Estimates, from a fitted model

For each compound: ML-estimated band gap [electron volts]; ML-estimated melting point [K]; ML-estimated Debye temperature [kelvin]
Ba0.93Zn0.07S: 3.55 1960 240
La0.99Bi1.01Se3: 0.42 1412 200
VAuCl4Se2: 1.38 537 150
AgS2: 1.63 857 240
Bi3Se2ClO11: 3.59 988 250
Co6PS5Br (F-43m): 0.76 1336 330
LaGaH6: 2.85 776 390
AsSeRh: 1.03 1601 380
MoPb1.5Sr0.5O5: 3.63 1334 240
Cd0.7Mn0.3Te: 1.92 1170 160
MgSbAg3S4: 2.06 929 180
InAgHgTe3 (Cm): 0.63 943 140
MnPS: 1.04 1272 480
Ba0.96Ca0.04CoSO: 1.29 1651 280
Sr0.04Ba0.96ErCuSe3: 1.99 1554 220
Co2C3N4H5OCl: 3.37 625 330